Machine-learned estimates follow: all values approximate what the named method would give, and none is a calculation or measurement. Some random noise has been added.

In ML-r2SCAN, the work of separation after relaxation associated with Au(001) on Li2O(110) with 4.5 atoms of sulfur per square nanometre trapped beneath the film (remark: not checked against measurements) is 0.3 J/m2.
Entry for the NiAl(110)/ReB2(10-10) interface after the addition of sulfur at an areal density of 10.4 nm^-2 (remark: this method has passed no lab check, and failed one on pairs that react): ML-r2SCAN+rVV10 relaxed separation energy per unit area = 0.67 J/m2.
Applied to In(101)/Ni2Si(210) with boron at 1/4 monolayer coverage between film and substrate (remark: this method has passed no lab check, and failed one on pairs that react), ML-r2SCAN+rVV10 gives the work of separation (relaxed separated slabs minus the joined interface, per unit area, with the impurity on its preferred side) as 1.89 J/m2.
What does ML-r2SCAN give for the relaxed interfacial work of separation of Cu(111) on IrO2(101) with oxygen at 6.1 atoms per nm² between them (remark: not checked against measurements)? 2.1 J/m2.
What does ML-r2SCAN give for the work of separation after relaxation of In(101)/Hf-terminated SrHfO3(101) with 1.07 ML of chlorine between film and substrate (remark: not checked against measurements)? 0.4 J/m2.
According to ML-r2SCAN, the work of separation after relaxation for the Sn(100)/LaGaO3(120) interface after the addition of sulfur at 1 monolayer coverage (remark: not checked against measurements) equals 0.29 J/m2.
Checked the ML-r2SCAN work of separation (relaxed, with the impurity staying on whichever surface gives the lower energy) for the Ag(001)/tetragonal zirconia-type ZrO2(101) interface after the addition of 2.9 atoms of boron per square nanometre (remark: not checked against measurements) and got 0.5 J/m2.
For an overlayer of CuPd(110) on PbF2(111) with sulfur at a coverage of 3/4 ML at the buried interface (remark: not checked against measurements), we find the ML-r2SCAN relaxed work of adhesion to be 0.1 J/m2.
The entry for an overlayer of TiN(001) on Si2N2O(110) with 10.3 atoms of carbon per square nanometre at the buried interface (remark: this method failed its lab check) records the ML-r2SCAN+rVV10 work of adhesion (energy per area to part the interface into relaxed surfaces, leaving the impurity where the energy is lower) as 0.62 J/m2.
According to ML-r2SCAN, the separation energy per unit area (after relaxation, impurity kept on the side that minimizes the energy) for Nb(110) on Ta-terminated tungsten carbide-type TaN(0001) with a sheet density of 7.2e14 chlorine atoms per cm² trapped beneath the film (remark: not checked against measurements) equals 0.3 J/m2.
